Neural-network predictions

Formula & Space group & Method & Result \\
\hline
monoclinic Cs$_3$ScTe$_3$ & C2/m & ML-r²SCAN + spin-orbit coupling & conduction spin splitting 0 meV \\
UZr7B16 & P6/mmm & ML-r2SCAN & interband ε2 (0.75 eV) 33 \\